Estimates, from a fitted model

Columns: ML-estimated static permittivity; ML-estimated formation enthalpy [eV/atom]; ML-estimated bulk modulus [GPa]; ML-estimated room-temperature thermal conductivity [W/(cm K)]; ML-estimated Debye characteristic temperature [K]
Na4SO5, 7.0 -2.0 47.0 0.024 440
P21/c Sr2HfMoO6, 21.0 -3.1 164 0.037 470
Rb2CaTa2O7, 34.1 -3.0 94 0.018 390
Na2MnO3, 10.2 -1.9 88 0.031 510
CaGaFeC2O8, 10.4 -2.0 109 0.034 510
Nd2CuPtO6, 15.1 -2.3 161 0.029 340
Br6LuRb3, 6.1 -2.1 14.1 0.0074 130
Ba3NdSb3O12, 16.4 -2.6 124 0.017 400
ErYO3, 15.9 -3.9 154 0.042 450
tetragonal BaNd2PdSe5 (P4/mbm), 20.9 -1.8 60 0.010 220
orthorhombic SmVSbTe6 (Pnma), 30.0 -0.60 37.3 0.012 160
O7Rb3Si2Tm, 8.2 -3.0 70 0.016 360
barium holmium niobate, 39.4 -3.4 148 0.030 440
SrTiSi3O9, 9.2 -3.2 119 0.027 600
selenium tetrafluoride, 7.0 -1.7 10.8 0.013 180
Bi0.17Gd0.83VS4, 16.7 -1.3 54 0.014 260
Pnma Ca0.95Sr0.05MnO3, 39.8 -2.6 177 0.031 630
magnesium hexafluorosilicate, 4.49 -3.7 26.4 0.066 510
PdMgO2, 10.3 -1.8 152 0.25 510
CsCl0.36I0.64, 6.5 -2.0 14.3 0.0076 140
Ba2NdPO6, 19.0 -3.3 122 0.019 390
Ba0.4Ca0.6Te, 11.0 -1.9 36.2 0.028 210
Al0.9In0.1N, 9.7 -1.5 193 0.19 820
GdYO3, 20.0 -3.9 144 0.029 440
Cs3ErBr6, 6.7 -2.2 13.1 0.0049 120
K3Tb2Br9, 7.8 -2.1 15.6 0.0062 140
GeTePbS6, 26.2 -0.26 30.2 0.009 200
Fm-3m Sr2YSbO6, 17.2 -3.0 145 0.032 480
Al0.85Ga0.15N, 9.3 -1.5 204 0.24 860
Ba6Na2Nb2As2O17, 17.7 -2.8 80 0.015 360
Sr2MnO2Cu1.46Tl0.04Se2, 17.5 -1.9 68 0.017 250
HfCdO3, 19.2 -2.8 168 0.053 390